Throughout this document, values are a machine-learned model's estimates of what the named functional would produce, not calculations or measurements. Some random noise has been added.

Method: ML-estimated r2SCAN; property: bulk-to-interface segregation energy; structure: the Mn_i defect at the boundary between Si(111) and a film of NbAu2 (remark: an idealized interface); value: -1.62 eV.
The entry for a pair of adjacent defects in monolayer MoSe2 comprising W at a site normally held by Mo and Br on the Se sublattice records the ML-estimated HSE06 binding energy (energy released when two neutral defects form a neutral pair) as about 1.5 eV.
We consider a single Li atom replacing Si with the Ru_i defect as its nearest neighbour in SiGe, ordered as zinc blende (the real alloy is random), for which the ML-estimated HSE06 neutral-state binding energy is 2.71 eV.
In the ML-estimated r2SCAN+rVV10 description of a layer of Sn(100) on a substrate of HfSi(210) (FeB structure) with 3.8 H atoms per square nanometre sandwiched between them (remark: this method has passed no lab check, and failed one on pairs that react), the relaxed work of separation is about 1.2 J/m2.
Modelling a layer of Au(111) on a substrate of Ta2Si(112) (CuAl2 structure) with 6.9 atoms/nm² of B sandwiched between them (remark: not checked against measurements) with ML-estimated r2SCAN, one finds that the work of separation after relaxation is 2.3 J/m2.
The defect binding energy (pair and separate parts all uncharged, positive means bound) that ML-estimated HSE06 assigns to the Te-on-As substitution in the first coordination shell of a single Ni interstitial in GaAs (F-43m) is about 0.4 eV.
Evaluating the binding energy (drop in energy from two distant neutral defects to one neutral pair) for an extra vanadium atom between lattice sites in the first coordination shell of one Na atom in an interstitial position in orthorhombic Si2N2O with ML-estimated HSE06 gives 1.1 eV.
With the ML-estimated HSE06 functional, the neutral-state binding energy for a complex of the Fe_Ge substitutional defect and substitutional Se on the Ge site at nearest-neighbour separation in SiGe works out to about 1.9 eV.
Next is Ag(111) in contact with delafossite-type PtCoO2(01-12) across an interface containing 0.92 ML of B (remark: not checked against measurements), where ML-estimated r2SCAN puts the relaxed work of separation (cost per unit area of detaching the film, with the impurity on the more favourable face) at 0.9 J/m2.
Result for Fe substituting for Si with H at an interstitial site as its nearest neighbour in SiGe, ordered as zinc blende (the real alloy is random), ML-estimated HSE06 level, binding energy (energy released when two neutral defects form a neutral pair): 2.2 eV.
Q: What is the ML-estimated r2SCAN solute segregation energy (energy with the dopant at its preferred interface site less that with it in the semiconductor) for B on the Si sublattice where YC2 meets Si(110) (remark: an idealized interface)? A: about -0.9 eV.
The value we adopt for the ML-estimated HSE06 pair binding energy of substitutional Ba on the Ti site directly beside the Ti monovacancy in anatase TiO2 (remark: all defects neutral) is 1.2 eV.
Applied to an extra Ti atom between lattice sites adjacent to the Li interstitial in Sc2O3 (remark: all defects neutral), ML-estimated HSE06 gives the defect-pair binding energy as 0.15 eV.
Using ML-estimated r2SCAN, we find that the interface segregation energy (lowest-energy interface site minus semiconductor bulk site) for one Ge atom in place of a host Si atom where amorphous SiO2 meets Si(001) (remark: an idealized interface; a learned potential made the glass) is 0.06 eV.
The trap binding energy (last interstitial only, all species neutral, positive if trapped) obtained with ML-estimated HSE06 for a dopant-vacancy complex of composition MgV in Ge after capturing an interstitial O atom is about 1.8 eV.
In the ML-estimated r2SCAN description of one N atom in an interstitial position at the interface between Pd2Ge (Fe2P type) and Ge(111) (remark: an idealized interface), the interface segregation energy (lowest-energy interface site minus semiconductor bulk site) is -1.30 eV.
The ML-estimated r2SCAN functional places the relaxed work of separation for AgMg(110)/W2B(101) (CuAl2 structure) with 3.3e14 C atoms per square centimetre between film and substrate (remark: not checked against measurements) at 2.1 J/m2.
For the separation energy per unit area (after relaxation, impurity kept on the side that minimizes the energy) for the Na(110)/C54-type TiSi2(001) junction incorporating 13.3 atoms/nm² of O (remark: this method has passed no lab check, and failed one on pairs that react), the ML-estimated r2SCAN+rVV10 value is 1.1 J/m².
